ML-r2SCAN+rVV10 gives SrCaBaSbAs in Cmc21 (remark: without LO-TO splitting) an ω_max(Γ) of 222 cm⁻¹.